Estimates, from a fitted model

Table. ML-estimated total thermal conductivity [W/(m K)].
Al5PtIr4 | 47.7
Nb4OS4 | 2.82
Co4Nd6O19P2Zn | 2.05
AsKNa2 | 1.48
Cd5Ga2Te8 | 1.74
Nb4Se4Si | 1.68
CsCe0.97La0.03F5 | 1.45
Cs2S3Sn | 0.76